Surrogate-model predictions

| Formula | Space group | System | Theory | Remark | Result |
|---|---|---|---|---|---|
| sapphire (Al2O3) | - | P on Al's site next to interstitial Cl | ML-estimated HSE06 | - | binding energy of the neutral pair 1.94 eV |
| wurtzite AlN | P63mc | single Ni interstitial directly beside Mn on the Al sublattice | ML-predicted HSE06 | shallow levels aren't counted | energy of the +1/0 transition above the valence band top 1.88 eV |
| SiC | - | Li_C + V_C complex with charge +1, 4H | ML-estimated r2SCAN | - | migration enthalpy 4 eV |
| β-Ga2O3 | C2/m | single Ga interstitial in the first coordination shell of an empty O lattice site | estimated HSE06 | - | neutral-state association energy 1.12 eV |
| wurtzite GaN | P63mc | Hf_Ga-V_N complex | ML-estimated HSE06 | - | charge-conserving binding energy for Hf_Ga(+1) + v_N(+1) → Hf_Ga–v_N(+2) -0.57 eV |
| monoclinic ZrO2 | P21/c | nearest-neighbor pair of Na on the Zr site and a F_O substitution | estimated HSE06 | - | energy released by the reaction F_O(+1) + Na_Zr(+1) → F_O–Na_Zr(+2) 0.33 eV |
| monoclinic HfO2 | P21/c | complex of a Cu atom at an interstitial site and a Cu_i interstitial | estimated HSE06 | - | binding energy when E_F lies at the host's own trapped hole's level -1.6 eV |
| diamond cubic Si | Fd-3m | N_i defect as a nearest neighbour of interstitial Fe | estimated HSE06 | shallow levels aren't counted | thermodynamic +1/0 level above the valence band 0.55 eV |